These calculated values have been blurred a little, so none is exact.

Our approximate r2SCAN+rVV10 with HSE06 band edges estimate of the conduction offset (film less substrate) for Pn-3m Cu2O(110) on I-42m Cu2CdSnTe4(001) is about 1.26 eV.
Next is interstitial lithium (Li_i) diffusion in bulk 2H-WS2 (singly positive), where approximate HSE06 puts the migration barrier (within the (0 0 1) plane) at 0.25 eV.
The entry for an interstitial hydrogen atom at the interface of In0.5Ga0.5P grown on (001)-oriented GaAs (1.56·10¹⁴ at./cm²) records the approximate HSE06 shift of the band offsets (In0.5Ga0.5P less GaAs) as 0.01 eV.
The approximate r2SCAN (Ansatz, on a learned potential's structure, coarse mesh) value of the segregation energy per defect for a Σ3(111) CSL boundary in W hosting hydrogen in interstitial void no. 1 is about -1.4 eV.
With the approximate HSE06 functional, the transition level above valence band (0/-1) for Nb on W's site next to P on Se's site in 2H-WSe2 (P63/mmc) works out to 0.11 eV.
The approximate r²SCAN activation energy of diffusion for Ag migration by the vacancy mechanism in Ni (Fm-3m, fcc, on Ni's site, paired with a vacancy of Ni) is 2.19 eV.
Q: What is the approximate HSE06 metastable transition level below conduction band (-1/-2) for the complex formed by a silicon substitutional on lanthanum and a strontium substitutional on lanthanum in hexagonal La2O3? A: 1.7 eV.
Our approximate HSE06 estimate of the migration barrier (in all three dimensions) for the zirconium–vacancy pair moving on the scandium sublattice in bixbyite Sc2O3 (doubly negative) is about 2.95 eV.
We consider a WSi2N4/In2Se3-oct van der Waals heterostructure, for which the approximate r2SCAN+rVV10 with HSE06 band edges electron barrier from the lower sheet into the upper is about 2.32 eV.
Using approximate HSE06, we find that the binding energy (positive if they attract) (between neutral defects) for the complex formed by an yttrium substitutional on zirconium and fluorine in an interstitial position in monoclinic ZrO2 (P2_1/c, no. 14) (remark: Y_Zr–F_i(0) can rearrange into a lower defect; the host may rearrange around Y_Zr–F_i(0); Y_Zr–F_i can rearrange into a lower defect; the host may rearrange around F_i(0); F_i can rearrange into a lower defect) is 2.38 eV.
For Zn on Al's site next to Zr on Al's site in wurtzite AlN (P63mc), approximate HSE06 gives the transition level below conduction band (0/-1) as about 0.58 eV.
The segregation energy (from the interior of Si0.75Ge0.25) that approximate r²SCAN assigns to carbon occupying Ge or Si lattice sites at the interface of Si0.75Ge0.25 on (110)-oriented silicon (1.19·10¹⁴ at./cm²) (remark: the alloy is an ordered stand-in) is about -0.10 eV.
Next is interstitial tin (Sn_i) diffusion in wurtzite AlN (net charge 0) (remark: r2SCAN's barrier changed by +0.33 eV from the smaller supercell to the larger, so it may not be converged in the cell's size), where approximate r²SCAN puts the migration barrier (within the (0 0 1) plane) at 1.1 eV.
